| formula | space group | functional | ω$_p$ [eV] |
|---|---|---|---|
| Zr$_5$Sc$_4$In$_9$Pd$_3$ | P6$_3$/mmc | ML-DFT-r2SCAN | 1.95 |
| Ba$_4$ZrCu$_2$As$_5$ | I$\bar{4}$m2 | ML-r2SCAN+rVV10 | 1.80 |
| CaNiCuAs$_2$ | I$\bar{4}$ | ML-DFT-r2SCAN | 3.98 |
| TbZn8Fe6Rh | I4/mmm | ML-DFT-r2SCAN | 3.55 |
| Ca4LaSn3O12 | C2/m | ML-DFT-r2SCAN | 0.78 |
| Ba$_2$CoCu$_2$ | C2/m | ML-DFT-r2SCAN | 1.90 |
| LaNi$_4$Pd$_3$Pt$_4$ | Cm | ML-DFT-r2SCAN | 3.22 |
| Zr2Ni3IrSi4 | P-4m2 | ML-DFT-r2SCAN | 3.50 |
| TlCu$_2$CrS$_4$ | R$\bar{3}$m | ML-DFT-r2SCAN | 2.23 |
| Mg2Co3Ga | P63/mmc | ML-DFT-r2SCAN | 3.65 |
| Ba2TaPd6Si | P42/m | ML-DFT-r2SCAN | 2.65 |
| SrZr$_3$O | Cmcm | ML-DFT-r2SCAN | 2.45 |
| La$_2$Co | R$\bar{3}$m | ML-DFT-r2SCAN | 3.66 |
| CaY$_5$Te$_6$ | C2/m | ML-r2SCAN+rVV10 | 4.11 |
| Sr8SbSe5 | C2/m | ML-r2SCAN+rVV10 | 0.96 |
| Ir$_6$O$_{13}$ | C2/m | ML-DFT-r2SCAN | 1.72 |